These notes report only estimates from a machine-learned model of what the named methods would give, not calculations or measurements. Some random noise has been added.

The short answer is that the ML-predicted HSE06 neutral binding energy (referenced to the two isolated neutral defects, positive if pairing is favoured) for a single Pd interstitial as a nearest neighbour of an interstitial Co atom in Ge (Fd-3m) is 1.03 eV.
Next is the Mg/SiGe(001) interface with the Zn_Si substitutional defect (remark: an idealized interface), where ML-predicted r2SCAN puts the dopant segregation energy (best interface site relative to the semiconductor interior, negative if the interface is preferred) at -1.8 eV.
According to ML-predicted HSE06, the trap binding energy (last interstitial only, all species neutral, positive if trapped) for the defect in silicon made by adding an extra vanadium atom between lattice sites to a complex of one vacancy and three Bi on adjoining lattice sites equals about 1.3 eV.
ML-predicted HSE06 predicts the binding energy (cost of moving the two defects far apart, all species neutral) for the Ti_i defect and Te substituting for C in adjacent positions in the 3C-SiC lattice to be -0.6 eV.
Evaluating the dopant segregation energy (best interface site relative to the semiconductor interior, negative if the interface is preferred) for Te on the Si sublattice at the Si(001) face beneath a layer of TiN (rock salt) (remark: an idealized interface) with ML-predicted r2SCAN gives -2.7 eV.
Density functional theory with ML-predicted r2SCAN+rVV10 puts the relaxed interfacial work of separation for Cu(111)/Cu2O(111) (cuprite structure) with H at an areal density of 11.8 nm^-2 between film and substrate (remark: this method failed a lab check: a work of adhesion's change between two substrates) at about 1.1 J/m².
Q: What is the ML-predicted r2SCAN interfacial dopant segregation energy for Na at an interstitial site at the interface that SiGe(001) forms with Ga (remark: an idealized interface)? A: -1.8 eV.
Based on ML-predicted HSE06, the pairwise binding energy for the first-neighbour pair formed by N substituting for Si and an extra Nb atom between lattice sites in Si (remark: all defects neutral) is estimated at 2.15 eV.
[ML-predicted HSE06] The binding energy (separated minus paired, all defects neutral) for a defect pair in Sc2O3 with Zn at an interstitial site next to the B_Sc substitutional defect is 2.68 eV.
If you need the defect binding energy (pair and separate parts all uncharged, positive means bound) for a single Ti interstitial trapped at an empty O lattice site in SrTiO3, ML-predicted HSE06 gives 0.4 eV.
ML-predicted r2SCAN puts the bulk-to-interface segregation energy for N at a site normally held by Si at an interface site in the Nb/Si(110) stack (remark: an idealized interface) at -2.97 eV.
Evaluating the work of separation (relaxed separated slabs minus the joined interface, per unit area, with the impurity on its preferred side) for W(110)/N-ended ε-TaN-type TaN(11-21) with a sheet density of 8.6e14 S atoms per cm² between film and substrate (remark: this method has passed no lab check, and failed one on pairs that react) with ML-predicted r2SCAN+rVV10 gives 1.5 J/m².
As for the product of a single Cr interstitial falling into a vacant As site in GaAs, the defect-pair binding energy (all species neutral, positive for attraction) with ML-predicted HSE06 comes out at about 2.2 eV.
Q: What is the ML-predicted HSE06 total cluster binding energy for the Si3GaV complex in germanium (remark: all defects neutral)? A: 0.97 eV.
